Predictions of a model fitted to DFT (not calculations).

With ML-r²SCAN, we obtain for Au3 Ni1 Pd1 [Cm] a Poisson's ratio ν of 0.392.
With ML-r²SCAN, we obtain for MgSi2Sn [P3] a Poisson's ratio ν of 0.275.
Calculations on Al3 Cu1 Pd2 Zn3 [P$\bar{6}$2m] with ML-r²SCAN yield a Poisson's ratio ν of 0.334.
With ML-r²SCAN, we obtain for Fe1 Mg8 [Pmmn] a Poisson's ratio ν of 0.259.
With ML-r2SCAN+U, we obtain for Mo2 O9 Sr4 [C2/c] a Poisson's ratio ν of 0.296.
Calculations on Cu6 Sb1 Sn1 [P$\bar{6}$m2] with ML-r²SCAN yield a Poisson's ratio ν of 0.356.
Calculations on Au1 P1 Ra2 [Fm$\bar{3}$m] with ML-r²SCAN yield a Poisson's ratio ν of 0.264.
Calculations on Cu5 Ir1 Pt4 [C2/c] with ML-r²SCAN yield a Poisson's ratio ν of 0.355.